| crystal | space group | system | method | remark | result |
|---|---|---|---|---|---|
| N-terminated diamond(001) contacted by HfSi₂ | - | - | ML-DFT-r2SCAN | - | interfacial energy per unit area (γ_int) 1.72 J/m^2 |
| Ag₂AlBSe₄ | I4̄, tetragonal | Be atom occupying a B lattice site (BeB) | ML-r2SCAN with HSE06 band edges | further charges may be stable | (0/−) charge transition level above the VBM 0.15 eV |
| PrOBr | P4/nmm | S on Br's site, in the growth that favours it most | ML-r2SCAN+rVV10 with HSE06 band edges | further charges may be stable | formation energy with the Fermi level at midgap 0.39 eV |
| ZrNbC₂ (0001) | R3̄m, rhombohedral | - | ML-DFT-r2SCAN | - | vacuum work function 2.98 eV |
| rhombohedral Sb₂Te₂Se(0001) with an orthorhombic Rb₂ZnCl₄(001) overlayer | - | - | ML-r2SCAN+rVV10 with HSE06 band edges | - | VBO (Rb₂ZnCl₄ − Sb₂Te₂Se) -2.70 eV |
| Ca₂In₂O₅ (100) | Pnma, orthorhombic | - | ML-r2SCAN+rVV10 | - | ionization potential (IP) 5.66 eV |
| YAlCO | R-3m | - | ML-DFT-r2SCAN | - | r2SCAN-calculated ε_inf 7.17 |
| GeC₆As₂H₁₈F₄ | P2₁/c, monoclinic | - | ML-DFT-r2SCAN | - | r2SCAN-calculated ε_inf 2.50 |
| AlGaAs (Al content 87.5%)/AlAsP (P content 25%) interface on Si₀.₃₁₂₅Ge₀.₆₈₇₅(001) | - | - | ML-HSE06+SOC | this method failed a lab check | VBO (Al₀.₈₇₅Ga₀.₁₂₅As − AlAs₀.₇₅P₀.₂₅) 0.21 eV |
| CaMoO4 | I41/a | Br on O's site | ML-DFT-HSE06 | further charges may be stable | (+/0) charge transition level above the VBM 3.25 eV |
| Ta2CrB2 | P4/mbm | neutral Cr vacancy, Cr-rich | ML-DFT-r2SCAN | - | formation energy 2.49 eV |
| AgPd2Te6 | R-3 | (10-14) surface | ML-RPBE | - | ΔE_S (RPBE) 0.50 eV |
| HgInSI | P3m1 | - | ML-DFT-HSE06 | - | high-frequency dielectric constant ε_∞ 6.21 |
| Ba₁₆YNi₇O₃₂ | P4/mmm, tetragonal | - | ML-DFT-r2SCAN | - | G 47.0 GPa |
| amorphous Ge17Se27Te56 | - | - | ML-r2SCAN+rVV10 | a learned potential made the glass | Young's modulus (Y) 17.3 GPa |
| Si₄Te₃Se₄ | P1̄, triclinic | - | ML-r2SCAN+rVV10 | - | formation energy per atom -0.26 eV/atom |
| Y₆Ga₄CuPt | P4/mmm, tetragonal | - | ML-DFT-r2SCAN | - | G 35.9 GPa |
| La₃Al₂Zn₃ | Immm, orthorhombic | - | ML-DFT-r2SCAN | - | G 29.7 GPa |
| TcCo3Si4 | R3 | - | ML-DFT-r2SCAN | - | formation energy per atom -0.45 eV/atom |
| Sn2Ge9Si4 | C2221 | - | ML-DFT-HSE06 | - | high-frequency dielectric constant ε_∞ 16.0 |
| melt-quenched amorphous B₁₇.₈Si₁₀.₈Ge₅.₄Na₄.₆O₆₁.₄ | - | - | ML-r2SCAN+rVV10 | a learned potential made the glass | energy of formation ΔE_f -2.51 eV/atom |
| ZnIn₂SnN₄ (001) | I4̄2m, tetragonal | - | ML-DFT-r2SCAN | - | ΔE_H₂O* (r2SCAN) -1.03 eV |
| CdSb₂ | I4₁22, tetragonal | Na at an interstitial site (Naᵢ) | an ML model of the study of a defect (r2SCAN+rVV10, against HSE06's band edges) | further charges may be stable | ΔE_f of the defect at midgap under optimal growth conditions for its formation 0.16 eV |
| Mg₈Mn₂CdSeO₁₀ | P2₁2₁2₁, orthorhombic | - | ML-DFT-r2SCAN | - | effective hole mass 3.00 m_e |